Neural-network predictions for materials that may not exist (not calculations):

## PdH on top of Ge (001)
ML-r2SCAN with HSE06 band edges results
remark: this method failed a lab check
electron injection barrier: 0.59 eV